Estimated by a model fitted to DFT

surrogate HSE predicts that Se on O's site next to interstitial Be in HfO2 in Pca21 has a binding energy (positive if they attract) (Se_O(0) + Be_i(+2) → Se_O–Be_i(+2)) of 0.29 eV.